- amorphous 90HfO2·10SiO2: ML-r2SCAN+rVV10 (remark: a learned potential made the glass) ΔE_form -3.7 eV per atom
- amorphous As16Se65S19: ML-r2SCAN+rVV10 (remark: a learned potential made the glass) ΔE_form 0.1 eV per atom
- amorphous Nb67Ti33 oxide: ML-r2SCAN+rVV10 (remark: a learned potential made the glass) ΔE_form -3.0 eV per atom
- amorphous Zr53Ti21Al15Si11: ML-r2SCAN (remark: a learned potential made the glass) ΔE_form -0.2 eV per atom
- amorphous 73HfO2·16WO3·11ZrO2: ML-r2SCAN+rVV10 (remark: a learned potential made the glass) ΔE_form -3.4 eV per atom
- amorphous 74Ta2O5·26Al2O3: ML-r2SCAN+rVV10 (remark: a learned potential made the glass) ΔE_form -3.1 eV per atom
- amorphous 87ZnO·8.7In2O3·4.3SiO2: ML-r2SCAN+rVV10 (remark: a learned potential made the glass) ΔE_form -1.7 eV per atom
- amorphous 46La2O3·33.6SnO2·20.4WO3: ML-r2SCAN+rVV10 (remark: a learned potential made the glass) ΔE_form -3.1 eV per atom
- amorphous 77.3ZnO·16.6Ga2O3·6.1Al2O3: ML-r2SCAN+rVV10 (remark: a learned potential made the glass) ΔE_form -1.9 eV per atom
- amorphous Zn65Ga24Si6S5 oxide: ML-r2SCAN+rVV10 (remark: a learned potential made the glass) ΔE_form -1.9 eV per atom
- amorphous 50.8SiO2·43.4HfO2·5.8Al2O3: ML-r2SCAN+rVV10 (remark: a learned potential made the glass) ΔE_form -3.3 eV per atom
- amorphous Ta10Te90: ML-r2SCAN+rVV10 (remark: a learned potential made the glass) ΔE_form 0.0 eV per atom
- amorphous Ca41W38Ni8Ga13: ML-r2SCAN (remark: a learned potential made the glass) ΔE_form 0.3 eV per atom
- amorphous Hf49Cu32Zr17Si2 oxide: ML-r2SCAN+rVV10 (remark: a learned potential made the glass) ΔE_form -3.1 eV per atom
- amorphous Sb16Te71Se13: ML-r2SCAN+rVV10 (remark: a learned potential made the glass) ΔE_form 0.1 eV per atom
- amorphous Al25Sb18Te35S22: ML-r2SCAN+rVV10 (remark: a learned potential made the glass) ΔE_form -0.5 eV per atom
- amorphous Si66N17H17 (1.936 g/cm3): ML-r2SCAN+rVV10 (remark: a learned potential made the glass) ΔE_form -0.1 eV per atom
- amorphous Sn59Sb22W16Mo3 oxide: ML-r2SCAN+rVV10 (remark: a learned potential made the glass) ΔE_form -1.8 eV per atom
- amorphous 61.2ZrO2·17.6Nb2O5·21.2HfO2: ML-r2SCAN+rVV10 (remark: a learned potential made the glass) ΔE_form -3.4 eV per atom
- amorphous Fe53Co16B20C11: ML-r2SCAN (remark: a learned potential made the glass) ΔE_form 0.1 eV per atom
- amorphous In23Ge25Se52: ML-r2SCAN+rVV10 (remark: a learned potential made the glass) ΔE_form -0.3 eV per atom
- amorphous 51.9SiO2·42.3TiO2·5.8Y2O3: ML-r2SCAN+rVV10 (remark: a learned potential made the glass) ΔE_form -3.2 eV per atom
- amorphous In84Hf10Ga6 oxide: ML-r2SCAN+rVV10 (remark: a learned potential made the glass) ΔE_form -2.0 eV per atom
- amorphous Co72Fe17B11: ML-r2SCAN (remark: a learned potential made the glass) ΔE_form 0.1 eV per atom